formula	symmetry	case	functional	remark	result
YBiO3	No. 161	hydrogen interstitial (H_i)	an ML model of the study of a defect (r²SCAN, against HSE06's band edges)	further charges may be stable	defect's formation energy in mid-gap, under the growth that favours it 0.7 eV
Sc6Ag5Al7	No. 193	-	ML-r2SCAN	-	predicted band gap 0.0 eV
In11CoCu3O22	C2221	-	ML-r²SCAN+U+rVV10	-	energy of formation -1.6 eV/atom
Ti4SnPb3N3	No. 164	(0001)-oriented surface	ML-r2SCAN	-	adsorption energy of NH3 by r2SCAN -0.4 eV
MgAlPS	No. 25	-	ML-r²SCAN+rVV10, quasi-harmonic to first order	-	mean linear thermal expansion at 300 K by r2SCAN 4 10⁻⁶/K
Na2PdSe2	No. 71	neutral missing palladium atom (VPd), Pd-rich	ML-r²SCAN+rVV10	-	defect formation energy 2.0 eV
HfTaAlLaOx glass (Hf:Ta:Al:La = 45:27:20:8)	-	-	ML-r²SCAN with HSE06's shift	a learned potential made the glass; this method failed a lab check	predicted Tauc gap 5.0 eV
cubic ZnTe (100) with a cubic YPd3 (100) overlayer	-	-	ML-r²SCAN+rVV10	this method failed a lab check	work of separation 2.0 J/m²